ZrNiSn5 intermetallic [P4/mmm] by ML-r²SCAN -> C66 26 GPa
Li2InGaTe2Se2 [C2] by ML-r2SCAN+rVV10 -> C66 20 GPa
ordered Ba1.5Ca0.5MgTe3 [C2/m] by ML-r2SCAN+rVV10 -> C66 21 GPa
BaGeAs2O8 [C2/m] by ML-r²SCAN -> C66 48 GPa
Cu2Au5Zn [I4/mmm] by ML-r²SCAN -> C66 27 GPa
magnesium tantalum oxide Mg3Ta2O8 [Cmce] by ML-r²SCAN -> C66 54 GPa
Gd2OS2 [P2_1/c] by ML-r²SCAN -> C66 46 GPa
calcium nickel arsenide CaNi2As2 [I4/mmm] by ML-r²SCAN -> C66 32 GPa
ScFeSb2 [Pmma] by ML-r²SCAN -> C66 48 GPa
LaPdSn2 [Cmcm] by ML-r²SCAN -> C66 33 GPa
W7Zn intermetallic [Cmme] by ML-r²SCAN -> C66 148 GPa
Cu2PoGeSe4 [C2] by ML-r2SCAN and PBEsol+U -> C66 22 GPa